Surrogate-model predictions

When HoHg(100) with an Y3Ge5(010) overlayer is calculated with ML-estimated r2SCAN+rVV10, the work of separation is 2.36 J/m².
When SiC(111)B (F-43m) with a Ti2GaN(0001) overlayer is calculated with ML-estimated r2SCAN+rVV10 (remark: this method failed a lab check: work of separation), the work of separation is 6.27 J/m².
We ran ML-estimated r2SCAN+rVV10 on P63/mmc LiO(0001) on R-3c LaAlO3(0001) and found that its work of separation is 1.23 J/m².
When NbRh3(100) with a TiSi2(010) (Cmcm) overlayer is calculated with ML-estimated r2SCAN+rVV10, the work of separation is 4.88 J/m².
When Tb2O2Te(103) with an Ag5SbS4(010) overlayer is calculated with ML-estimated r2SCAN+rVV10, the work of separation is 0.62 J/m².
We ran ML-estimated r2SCAN+rVV10 on P63mc BeO(10-10) on Pa-3 RuTe2(111) and found that its work of separation is 0.38 J/m².
When LiBr(100) with a Ta2C(0001) overlayer is calculated with ML-estimated r2SCAN+rVV10 (remark: this method failed a lab check: work of separation), the work of separation is 0.55 J/m².
When In6WO12(11-20) with a Ta2GaC(0001) overlayer is calculated with ML-estimated r2SCAN+rVV10 (remark: this method failed a lab check: work of separation), the work of separation is 3.21 J/m².
We ran ML-estimated r2SCAN+rVV10 on MgPd(100) with a Mo2N(001) overlayer and found that its work of separation is 2.88 J/m².
When IrF3(01-12) with a Si2N2O(100) overlayer is calculated with ML-estimated r2SCAN+rVV10, the work of separation is 3.53 J/m².
We ran ML-estimated r2SCAN+rVV10 on YCu5(11-21) with a fcc Co(111) overlayer and found that its work of separation is 3.38 J/m².
When NbP(001) with a MoP(10-11) overlayer is calculated with ML-estimated r2SCAN+rVV10, the work of separation is 4.28 J/m².
When InBi(001) with a TiSi2(010) (Cmcm) overlayer is calculated with ML-estimated r2SCAN+rVV10, the work of separation is 1.22 J/m².
We ran ML-estimated r2SCAN+rVV10 on SnF3(110) with a Pd16S7(110) overlayer (remark: this method failed a lab check: work of separation) and found that its work of separation is 0.84 J/m².
When K3As(0001) with a LaMg(111) overlayer is calculated with ML-estimated r2SCAN+rVV10 (remark: this method failed a lab check: work of separation), the work of separation is 1.11 J/m².
We ran ML-estimated r2SCAN+rVV10 on ZrRu(100) with a VN(100) overlayer and found that its work of separation is 3.43 J/m².
When Cd(0001) on top of ZrC(110) (rock salt type) is calculated with ML-estimated r2SCAN+rVV10 (remark: this method has passed no lab check, and failed one on pairs that react), the work of separation is 2.32 J/m².
We ran ML-estimated r2SCAN+rVV10 on HoMg(100) with a ZrB2(11-20) overlayer and found that its work of separation is 3.43 J/m².
We ran ML-estimated r2SCAN+rVV10 on SrMg2N2(10-11) with a NbPd3(101) overlayer (remark: this method failed a lab check: work of separation) and found that its work of separation is 2.89 J/m².
We ran ML-estimated r2SCAN+rVV10 on NdS2(100) with a Ga(111) overlayer (remark: this method failed a lab check: work of separation) and found that its work of separation is 0.94 J/m².
We ran ML-estimated r2SCAN+rVV10 on ScPdSb(110) with a Pt3Si(10-1) overlayer (remark: this method failed a lab check: work of separation) and found that its work of separation is 2.59 J/m².
When Nb5Ge3(110) with a Pd2Si(11-21) overlayer is calculated with ML-estimated r2SCAN+rVV10, the work of separation is 3.57 J/m².
When NdZn(110) with a FePt(100) overlayer is calculated with ML-estimated r2SCAN+rVV10, the work of separation is 3.59 J/m².
When Rh2S3(001) with a PbS(110) overlayer is calculated with ML-estimated r2SCAN+rVV10, the work of separation is 0.87 J/m².
When P63/mmc Os(0001) on P63/mcm Zr5Al3C(0001) is calculated with ML-estimated r2SCAN+rVV10, the work of separation is 4.84 J/m².
When TaAs2(10-1) with a Lu(0001) overlayer is calculated with ML-estimated r2SCAN+rVV10, the work of separation is 3.19 J/m².
When ZnO2H2(001) with a MgSiN2(010) overlayer is calculated with ML-estimated r2SCAN+rVV10, the work of separation is 3.11 J/m².
When TlCl(100) with a Cu3NbS4(100) overlayer is calculated with ML-estimated r2SCAN+rVV10, the work of separation is 0.58 J/m².
When ScGe(001) with a Cr2AlC(10-10) overlayer is calculated with ML-estimated r2SCAN+rVV10, the work of separation is 1.79 J/m².
When TlBiS2(10-14) with a MgO(100) overlayer is calculated with ML-estimated r2SCAN+rVV10, the work of separation is 0.47 J/m².
When ZnGa2Se4(001) with a La2O2S(01-11) overlayer is calculated with ML-estimated r2SCAN+rVV10, the work of separation is 1.02 J/m².
When Sc2O2S(0001) with a LaZn5(0001) overlayer is calculated with ML-estimated r2SCAN+rVV10 (remark: this method failed a lab check: work of separation), the work of separation is 0.79 J/m².